Surrogate-model predictions

According to ML-estimated HSE06, a complex of C replacing a Hf atom and P substituting for Hf in HfO2 (Pca21) (remark: shallow levels aren't counted) has an energy of the +4/+3 transition above the valence band top of 0.39 eV. At the surrogate HSE06 level, a complex of tin replacing a carbon atom and the silicon vacancy in 4H-SiC shows an equilibrium binding energy at mid-gap of 4.2 eV. At the estimated HSE06 level, Fe on Al's site next to interstitial O in alpha-Al2O3 (remark: shallow levels aren't counted) shows a -3/-4 charge-state transition energy above the VBM of 8.03 eV.